Note: every value here is a machine-learned estimate of the named method's result; none was calculated or measured. Some random noise has been added.

Using surrogate HSE06 hybrid DFT, we find that the total cluster binding energy for a vacancy with four B on neighbouring lattice sites in diamond-cubic germanium (Fd-3m) (remark: all defects neutral) is 0.40 eV.
If surrogate HSE06 hybrid DFT is used for the Zn interstitial added to a complex of one vacancy and three Te on adjoining lattice sites in diamond-cubic Ge, the resulting capture energy (drop in energy on adding one neutral interstitial to the neutral cluster) is 1.9 eV.
Within the surrogate r²SCAN+rVV10 approximation, the separation energy per unit area (after relaxation, impurity kept on the side that minimizes the energy) for the Pt(111)/LiCl(110) (rock salt structure) interface after the addition of F at 0.45 monolayer coverage (remark: this method failed a lab check: a work of adhesion's change between two substrates) takes the value 1.05 J m-2.
System: the Sn_Ge substitutional defect at the Ge(100) face beneath a layer of a-Tm0.9Zn0.1O1.45 (remark: an idealized interface; a learned potential made the glass); functional: surrogate r2SCAN meta-GGA; minimum segregation energy (interface minus semiconductor interior, at the most favourable site): 0.0 eV.
Turning to a defect pair of Cd-site Fe and Cd-site Ni in CdTe (cadmium(II) telluride), the surrogate HSE06 hybrid DFT E_b (neutral pair from neutral constituents, positive means attraction) amounts to about 0.65 eV.
Next is a vacancy–Cr defect pair (V(As)–Cr(B)) in zinc-blende boron monoarsenide, where surrogate HSE06 hybrid DFT puts the binding energy (positive if they attract) (between neutral defects) at 2.9 eV.
For the CuZn(110)/N-terminated TaN(0001) (tungsten carbide structure) interface with 1/4 ML of H (remark: this method has passed no lab check, and failed one on pairs that react), surrogate r²SCAN+rVV10 gives the relaxed film-substrate work of separation as 1.6 J m-2.
The value we adopt for the surrogate r2SCAN meta-GGA segregation energy per dopant atom of Hf at an interstitial site at the plane of contact between Er5Si3 (Mn5Si3 type) and Ge(100) (remark: an idealized interface) is -3.1 eV.
